Approximate values: calculated results with some random noise added.

In the approximate HSE06 description of N on O's site next to a vacancy of Zn in wurtzite ZnO (P63mc) (remark: N_O–v_Zn can rearrange into a lower defect), the pair binding energy for EF at midgap (isolated defects minus complex) is about 2.65 eV.
The value we adopt for the approximate PBE0 trap level Et − Ev (+/0) of Lu on Hf's site next to Sn on Hf's site in monoclinic HfO2 (P21/c) is 0.48 eV.
For reference, the approximate HSE06 pair binding energy for neutral defects (isolated defects minus complex) for a complex of a C substitutional on P and a Sn substitutional on In in InP is 1.91 eV.
We report the approximate HSE06 pair binding energy for neutral defects (isolated defects minus complex) for Mg on Zn's site next to interstitial F in InGaZnO4 (P2/m, an ordered alloy) (remark: Mg_Zn–F_i can rearrange into a lower defect; F_i can rearrange into a lower defect) as about -0.2 eV.
For Ta in Rh at 550 K, the GB segregation free energy expected from approximate r²SCAN is 0.07 eV.
The predicted barrier height for electrons going from La₂SiO₅ to AlO₂H for the orthorhombic AlO₂H (100)/monoclinic La₂SiO₅ (010) heterojunction, using approximate r2SCAN+rVV10 with HSE06 band edges, is about 2.15 eV.
The value we adopt for the approximate HSE06 pair binding energy for neutral defects (isolated defects minus complex) of a complex of a B substitutional on Si and a Ti substitutional on Si in beta-Si₃N₄ is about 0.55 eV.
If approximate PBE0 is used for Cl on O's site next to a vacancy of Zr in monoclinic ZrO2 (P21/c) (remark: Cl_O–v_Zr can rearrange into a lower defect; v_Zr can rearrange into a lower defect), the resulting pair binding energy for Cl_O• + V_Zr′′′′ -> (Cl_O-V_Zr)′′′ (isolated defects minus complex) is about 3.62 eV.
Using approximate dielectric-dependent hybrid + spin-orbit coupling, we find that the barrier height for electrons going from KNbO₃ to BaTiO₃ for a KNbO₃/BaTiO₃ heterostructure, coherently strained to (001)-oriented KNbO₃ (remark: this method failed a lab check: barrier for electrons) is 0.5 eV.
The short answer is that the approximate HSE06 impurity energy at the interface relative to the Si interior for boron occupying the silicon site at the interface of GaP grown on (001)-oriented silicon (1.69 x 10^14 cm^-2) is about -0.20 eV.
We consider a complex of a Ca substitutional on Y and a H interstitial defect in cubic Y₂O₃ (Ia-3, cubic), for which the approximate PBE0 trap level Et − Ev (+/0) is about 1.3 eV.
For the segregation energy at the most favourable site of Ti with O in solid solution (700 K), approximate r²SCAN yields -0.1 eV.
The approximate HSE06 + spin-orbit coupling result for the barrier height for holes going from In₀.₆₂₅Al₀.₃₇₅As₀.₃₇₅P₀.₆₂₅ to In₀.₇₅Al₀.₁₂₅Ga₀.₁₂₅As of an In₀.₆₂₅Al₀.₃₇₅As₀.₃₇₅P₀.₆₂₅/In₀.₇₅Al₀.₁₂₅Ga₀.₁₂₅As heterostructure, coherently strained to (001)-oriented In₀.₈₇₅Al₀.₁₂₅P is -0.51 eV.
Based on approximate r²SCAN, the upper bound for the barrier height of long-range 3-D migration for diffusion of interstitial Ta in hexagonal WS₂ (P6₃/mmc, hexagonal, bulk 2H, net charge 0, unpaired electrons: 5) (remark: If the spin changes on the way, to 1 unpaired electrons, the barrier in r2SCAN could be as low as 1.19 eV; If the spin changes on the way, to 1 unpaired electrons, the barrier in HSE06 could be as low as 1.63 eV; If the spin changes on the way, to 3 unpaired electrons, the barrier in r2SCAN could be as low as 1.25 eV; If the spin changes on the way, to 3 unpaired electrons, the barrier in HSE06 could be as low as 1.65 eV) is estimated at about 3.40 eV.
For substitutional B on Si site 8 of plane 4, with 4 Si nearest neighbors, in wide sample 7 of an amorphous Ti₀.₅₀Si₀.₅₀ contact to Si, the approximate HSE06 + spin-orbit coupling impurity segregation energy from the bulk is -0.4 eV.
Note on an Al₀.₀₆₂₅Ga₀.₉₃₇₅As₀.₁₈₇₅Sb₀.₈₁₂₅/GaAs₀.₅Sb₀.₅ heterostructure, coherently strained to (110)-oriented In₀.₅Al₀.₅As: barrier height for electrons going from Al₀.₀₆₂₅Ga₀.₉₃₇₅As₀.₁₈₇₅Sb₀.₈₁₂₅ to GaAs₀.₅Sb₀.₅ with approximate HSE06 + spin-orbit coupling is about -0.3 eV.
We report the approximate r2SCAN+rVV10 work per unit area to separate the interface into two free surfaces for the monoclinic Ta₂Te₃ (20-1)/orthorhombic SrCO₃ (101) interface (remark: this method failed a lab check: work of separation) as 0.2 J m⁻².
Note that the approximate HSE06 pair binding energy for EF at midgap (isolated defects minus complex) for a complex of a Zr substitutional on Hf and a H interstitial defect in monoclinic HfO₂ is about 0.04 eV.
